formula  space group  system  functional  remark  result
In4Si  P21/m  Si migration by the vacancy mechanism, path: the easiest  ML-r2SCAN on a learned potential's paths  -  migration energy barrier 0.72 eV
CuScS2  P3m1  Mo on Sc's site  ML-DD-RSH-CAM  further charges may be stable  (0/+) thermodynamic transition level above the valence band edge 0.78 eV
WCaSr2O6  P-1  -  ML-hybrid DFT (HSE06)  -  static k value 22.0
As2Se2S  C2/m  carbon-on-selenium substitution, in the growth that favours it most  ML-r2SCAN+rVV10 with HSE06 band edges  further charges may be stable  formation energy with the Fermi level at midgap 3.07 eV
interface of Ba0.5Sr0.5Zr0.5Ti0.5O3 with LaScO3 (substrate: BaTi0.5Ge0.5O3(001))  -  -  an ML model of a dielectric-dependent hybrid+SOC  this method failed a lab check  VBO (Ba0.5Sr0.5Zr0.5Ti0.5O3 − LaScO3) -0.17 eV
Si15H10F2O  Cm  -  ML-r2SCAN+rVV10  -  predicted E_g 2.02 eV
Mg3Fr2S4  Ibam  -  ML-DFT (r2SCAN)  -  formation energy -1.63 eV/atom
Rh4Fe  Cmmm  -  ML-DFT (r2SCAN)  -  B_0 250 GPa
RuP2 (101) (Pnnm)/Ba3P4 (110) (Fdd2) stack  -  -  ML-r2SCAN+rVV10  this method failed a lab check  interfacial work of separation 1.40 J m-2
CaZr4(PO4)6  R-3  Ca and Zr on each other's sites, charge: 0  ML-DFT (r2SCAN)  -  total energy change on exchanging the positions of two nearby atoms 3.13 eV
interface of Ge with Si0.96875Ge0.03125 (substrate: AlP0.5625Sb0.4375(001))  -  -  ML-HSE06+SOC  this method failed a lab check  VBO (Ge − Si0.96875Ge0.03125) 0.53 eV
amorphous Nb59Co41  -  -  ML-DFT (r2SCAN)  a learned potential made the glass  formation energy 0.09 eV/atom
BP (110) (F-43m) on a ZrO2 (110) (Pca2_1) substrate  -  -  ML-r2SCAN+rVV10 with HSE06 band edges  -  VBO (BP − ZrO2) 3.60 eV
MnEuCa2Br8  C2/m  -  ML-r2SCAN+rVV10  without LO-TO splitting  highest-frequency Γ mode without LO–TO splitting 218 cm⁻¹
Be4SiN4  Pmma  -  ML-DFT (r2SCAN)  -  B_0 239 GPa
amorphous Sb82Ta12La6 oxide  -  -  an ML model of a learned potential  -  mass density ρ_m 4.88 g/cc